Cmcm ZrSi(010) on P4/nmm WO3(001)
functional: ML-r2SCAN+rVV10 with HSE06 band edges
remark: this method failed a lab check
Schottky barrier height for electrons: -0.83 eV

hexagonal C(0001) contact to FeSe(100) (Fm-3m)
functional: ML-r2SCAN+rVV10 with HSE06 band edges
remark: this method failed a lab check
Schottky barrier height for electrons: 0.84 eV

Co2Si(100) contact to BaCu2Se2(100)
functional: ML-r2SCAN+rVV10 with HSE06 band edges
remark: this method failed a lab check
Schottky barrier height for electrons: 0.96 eV

Ni3Sn4(100) contact to BaSnO3(100)
functional: ML-r2SCAN+rVV10 with HSE06 band edges
remark: this method failed a lab check
Schottky barrier height for electrons: -0.24 eV

P63/mmc Er(10-10) on Cmc21 K2S3(010), fit 3
functional: ML-r2SCAN+rVV10 with HSE06 band edges
remark: this method failed a lab check; 4f levels left out
Schottky barrier height for electrons: 0.49 eV

PdCoO2(01-12) contact to TiNiSn(100)
functional: ML-r2SCAN+rVV10 with HSE06 band edges
remark: this method failed a lab check
Schottky barrier height for electrons: 0.19 eV

hexagonal C(0001) contact to AlGaN2(010) [wurtzite (10-10)], fit 4
functional: ML-r2SCAN+rVV10 with HSE06 band edges
remark: this method failed a lab check
Schottky barrier height for electrons: 2.36 eV

ScRh3(110) contact to SrSiO3(11-1)
functional: ML-r2SCAN+rVV10 with HSE06 band edges
remark: this method failed a lab check
Schottky barrier height for electrons: 1.81 eV

Fe(100) contact to Ca4Bi2O(001)
functional: ML-r2SCAN+rVV10 with HSE06 band edges
remark: this method failed a lab check
Schottky barrier height for electrons: 0.30 eV

TiB2(0001) contact to NaMgAs(101)
functional: ML-r2SCAN+rVV10 with HSE06 band edges
remark: this method failed a lab check
Schottky barrier height for electrons: 0.46 eV

LaCu2(10-11) contact to cubic HfO2(110), fit 4
functional: ML-r2SCAN+rVV10 with HSE06 band edges
remark: this method failed a lab check
Schottky barrier height for electrons: 1.23 eV

Cr3C2(001) contact to Ba3MgNb2O9(11-20)
functional: ML-r2SCAN+rVV10 with HSE06 band edges
remark: this method failed a lab check
Schottky barrier height for electrons: 0.30 eV